Estimated by a model fitted to DFT

With ML-estimated DFT-HSE06, we obtain for the (K_i–Si_B) defect complex in zinc-blende BN (remark: shallow levels aren't counted) a (0/2+) thermodynamic transition level above the valence band edge of 4.49 eV.